# Machine-learning estimates for real and hypothetical materials (not calculations)

Compound, Symmetry, Method, Result
Ag7NbTe6, Pc, ML-r²SCAN, bulk modulus 37 GPa
Cd2P2O6, R-3, ML-r²SCAN+rVV10 and r²SCAN, effective longitudinal optical phonon frequency 46 meV